Surrogate-model predictions

Crystal  Symmetry  System  Method  Result
monoclinic HfO2  -  single N interstitial with the Hf_i defect as its nearest neighbour  estimated HSE06  binding energy (positive if they attract) (Hf_i(+4) + N_i(+1) → Hf_i–N_i(+5)) -0.47 eV
HfZrO4  Pc  Al_int [+1], ordered ferroelectric  estimated HSE06  migration barrier 2.02 eV